Estimates, from a fitted model

# ML-estimated thermal conductivity λ [W/(m K)]; ML-estimated formation enthalpy [eV/atom]; ML-estimated Young's modulus [GPa]; ML-estimated volume per atom [Å³]; ML-estimated temperature of fusion [K]
K4Sn5S12, 1.4, -0.86, 33.1, 26.5, 985
K6Be3PbF14, 1.0, -3.13, 39.5, 15.08, 915
Rb2Be2Ge2O7, 2.7, -2.39, 93, 14.43, 1414
BeCu2GeTe4, 4.3, -0.22, 70, 25.1, 1054
Zn0.9S0.1, 31, -0.20, 94, 15.98, 866
GdSbS, 10, -1.63, 96, 24.2, 1769
Bi0.19Sb1.81S3, 0.9, -0.28, 40.6, 24.4, 841
YbMg2In2, 33, -0.36, 58, 25.4, 1005
Ce0.98Mn0.02Cd0.7Sb2, 1.8, -0.81, 75, 28.2, 1442
Cs2O13Sb8, 1.5, -1.58, 40.3, 19.60, 999
Sr2Mg3Al6Sn5O24, 3.2, -2.84, 179, 11.67, 1910
Cu1.95Mg0.05GeO4 (Fd-3m), 5.8, -1.35, 163, 10.37, 1486
Na0.8K0.2F, 6.6, -2.97, 64, 13.81, 1156
MgBi3, 11, -0.14, 28.1, 30.0, 548
Cu3NbS1.6Se2.4, 2.7, -0.63, 63, 21.5, 1325
LiBi(WO4)2, 1.6, -2.04, 103, 12.86, 1301